ML estimates for materials that may not exist

crystal & symmetry & theory & hole effective mass including the polaron correction [m_e] \\
\hline
TaMgO(AsO$_{4}$) & P$\bar{1}$ & ML-DFT-r2SCAN & 7.7 \\
Ca5SnTe6 & C2/m & ML-DFT-r2SCAN & 1.73 \\
SrAg2O4 & I41/a & ML-DFT-r2SCAN & 6.7 \\
Pb2HgO2Cl2 & C2/m & ML-r2SCAN+rVV10 and r2SCAN & 2.62 \\
SrDy$_{2}$SeO$_{3}$ & Fdd2 & ML-DFT-r2SCAN & 2.71 \\
YAg$_{2}$BiTeSeO$_{2}$ & P1 & ML-DFT-r2SCAN & 1.14 \\
In$_{12}$PbO$_{20}$ & I23 & ML-DFT-r2SCAN & 9.0 \\
LiCa$_{4}$As$_{3}$S$_{8}$O$_{4}$ & Im$\bar{3}$m & ML-DFT-r2SCAN & 1.72 \\
Co2AuF9 & P2/c & ML-DFT-r2SCAN & 11.0 \\
Cu$_{2}$SnPbSe$_{4}$ & I$\bar{4}$ & ML-DFT-r2SCAN & 0.74 \\
Na$_{2}$GeP$_{2}$ & Ibam & ML-DFT-r2SCAN & 1.08 \\
Bi3InSe6 & R3m & ML-r2SCAN+rVV10 and r2SCAN & 0.55 \\
Y$_{8}$Te$_{7}$PbS$_{8}$ & Pnma & ML-r2SCAN+rVV10 and r2SCAN & 0.68 \\
Sr$_{7}$CaU$_{8}$O$_{32}$ & Cm & ML-DFT-r2SCAN & 7.7 \\
RbKZnSn & P21/m & ML-DFT-r2SCAN & 1.25 \\
NaCu$_{15}$Mo$_{8}$O$_{32}$ & C2 & ML-DFT-r2SCAN & 8.5 \\
HgSO$_{3}$ & Pnma & ML-DFT-r2SCAN & 5.8 \\
Zr$_{2}$Hg$_{10}$Se$_{13}$S$_{2}$ & P$\bar{3}$ & ML-DFT-r2SCAN & 1.64 \\
Ca$_{4}$SbPTe & I4mm & ML-DFT-r2SCAN & 0.67 \\
SrAc$_{2}$PtO$_{5}$ & P4/mbm & ML-DFT-r2SCAN & 7.1 \\
Y$_{2}$Se$_{2}$Te & I4/mmm & ML-DFT-r2SCAN & 0.47 \\
BeAs$_{2}$ & P2$_{1}$/c & ML-DFT-r2SCAN & 0.307 \\
ScAlP$_{2}$S$_{8}$ & P222 & ML-r2SCAN+rVV10 and r2SCAN & 2.21 \\
InY$_{3}$Se$_{4}$ & P6$_{3}$mc & ML-r2SCAN+rVV10 and r2SCAN & 0.68 \\
La$_{2}$AgCuO$_{2}$Te$_{2}$ & P$\bar{4}$m2 & ML-DFT-r2SCAN & 0.79 \\
YTmScFeO$_{6}$ & P2$_{1}$/m & ML-DFT-r2SCAN & 5.3 \\
NaScO$_{2}$ & P6$_{3}$/mmc & ML-DFT-r2SCAN & 5.6 \\
Sb2S5 & C2/m & ML-r2SCAN+rVV10 and r2SCAN & 1.09 \\
CdAlSbSe & R3m & ML-r2SCAN+rVV10 and r2SCAN & 0.46 \\
SrLaAgO$_{3}$ & Cmcm & ML-r2SCAN+rVV10 and r2SCAN & 5.9 \\
Zn$_{3}$GaB$_{6}$PO$_{12}$ & R3m & ML-DFT-r2SCAN & 10.9 \\
PrDyNbSbO$_{8}$ & P1 & ML-DFT-r2SCAN & 11.7 \\